ML-r²SCAN+rVV10 gives CuLaInSe3 (Cm) an estimated bandgap of 0.40 eV. ML-r²SCAN+rVV10 with HSE06 band edges gives the SrSe (100) [Fm-3m]/TiS3 (001) [P21/m] heterointerface a valence band lineup (SrSe measured from TiS3) of 0.62 eV. ML-r²SCAN+U gives Mg2ScSbO6 (C2/c) an estimated bandgap of 3.91 eV. ML-DFT (PBEsol) gives MgZrSb2 (Imm2, no. 44) an estimated bandgap of 0.00 eV. ML-r²SCANh predicts that MoSO4 (Ama2, no. 40) has a static relative permittivity of 7.8. ML-HSE06 hybrid DFT predicts that glassy silicon aluminum tantalum oxide (Al/(Si+Al+Ta) = 0.22, Ta/(Si+Al+Ta) = 0.07) (remark: a learned potential made the glass) has an estimated band gap E_g including band-tail states of 5.42 eV. ML-r2SCAN meta-GGA gives Mg3La on Si (100) an interface energy E_int of 0.00 J/m2. an ML model of a dielectric-dependent hybrid + SOC predicts that a β-Al0.75Ga1.25O3/β-Al1.25Ga0.75O3 heterostructure on β-Al0.5Ga1.5O3(−201) (remark: this method failed a lab check) has a valence band lineup (β-Al0.75Ga1.25O3 measured from β-Al1.25Ga0.75O3) of 0.17 eV. ML-r²SCAN with HSE06 band edges gives a La_Ba center in BaGeF6 (barium hexafluorogermanate) (R-3m, no. 166) (defect formation energy minimized over growth conditions) (remark: further charges may be stable) a defect formation energy E^f for a mid-gap Fermi level of -0.40 eV. ML-r²SCAN+rVV10 gives Mo2N (001) [I41/amd] grown on Ti5Si3 (10-10) [P63/mcm], lattice match 2 (remark: this method failed a lab check) a work of separation of 4.25 J/m2. ML-r2SCAN meta-GGA gives Er3GaS6 (Cmc21, no. 36) a rigidity modulus of 35.5 GPa. ML-r2SCAN meta-GGA gives an amorphous SiO2/HfO2 stack with an oxide layer whose cations are 50% cesium and 50% vanadium (remark: a learned potential made the glass; this method failed a lab check; the HfO2 is largely crystalline) a threshold voltage shift of -1.273 V. ML-r2SCAN meta-GGA gives NaHo9Si6O26 (Cm, no. 8) a hole mass of 8.6 m0. ML-r²SCAN+rVV10 gives glassy scandium lanthanum silicon oxide (La/(Sc+La+Si) = 0.25, Si/(Sc+La+Si) = 0.09) (remark: a learned potential made the glass) a tensile modulus of 112 GPa. ML-PBE0 predicts that CaTiO3 (calcium titanate) (C2/c, no. 15) (remark: without LO-TO splitting) has an ω_max(Γ) of 874 cm-1. ML-r²SCAN+rVV10 with HSE06 band edges predicts that the Li3PO4 (110) (lithiophosphate type)–RuAl (110) interface has an n-SBH of 4.46 eV. ML-r²SCAN+rVV10 with HSE06 band edges predicts that the MgAl2Se4 (0001) [R-3m]/AgYTe2 (001) [P-421m] heterointerface has a valence band lineup (MgAl2Se4 measured from AgYTe2) of -0.66 eV. ML-r²SCAN+U predicts that Ca(AsF6)F (Imma, no. 74) has a rigidity modulus of 15.3 GPa. ML-r²SCAN+U gives CaCrF5 (Cm, no. 8) a formation energy per atom of -3.52 eV per atom. ML-r²SCAN with hybrid band edges gives amorphous Ge0.7Al0.3O1.85 on GaN (remark: a learned potential made the glass; this method failed a lab check) an electron barrier height of 1.46 eV. ML-r²SCAN+rVV10 gives monolayer BiOCl on Ga(010) a work of separation without relaxation of 0.21 J/m2. ML-HSE06 hybrid DFT predicts that a Lu_Pd center in Pd3P2S8 (palladium thiophosphate) (P-3m1, no. 164) (remark: further charges may be stable) has a (0/+) charge transition level above the VBM of 2.10 eV. ML-r²SCAN+U+rVV10 gives Na2LiUCl6 (R3, no. 146) a hole mass of 39 m0. ML-r²SCAN+rVV10 with HSE06 band edges gives the LiF (100) [Fm-3m]/SrV2O6 (100) [Pnma] heterointerface a valence band lineup (LiF measured from SrV2O6) of 0.78 eV.